Surrogate-model predictions

Q: What does ML-estimated r2SCAN give for Pt in interstitial configuration with charge 0 in anatase TiO2?
A: The long-range migration barrier is 1.15 eV.

Task: estimate the surrogate r2SCAN result for Bi on the C site paired with a C vacancy with charge 0 in SiC (space group F-43m) (3C).
Answer: migration enthalpy 5.86 eV

Q: What does ML-estimated r2SCAN give for Mo_Al bound to a nearest-neighbour Al vacancy with charge -2 in AlN (space group P63mc) (wurtzite)?
A: The migration enthalpy is 3.14 eV.

Q: What does ML-estimated r2SCAN give for N migration by the interstitial mechanism in CdTe (space group F-43m) (zinc-blende, charge +1)?
A: The migration barrier is 0.85 eV.